Estimated by a model fitted to DFT

CaAg(001) on top of Ta2B(001) by surrogate r2SCAN+rVV10 -> work of separation W_sep 2.32 J/m^2
CoSn2(110) on top of K2HgO2(001) by surrogate r2SCAN+rVV10 (remark: this method failed a lab check: work of separation) -> work of separation W_sep 0.34 J/m^2
ZrSi2(010) on top of TiAl(110) by surrogate r2SCAN+rVV10 -> work of separation W_sep 3.68 J/m^2
HfRu(111) on top of NbRu(110) by surrogate r2SCAN+rVV10 -> work of separation W_sep 4.66 J/m^2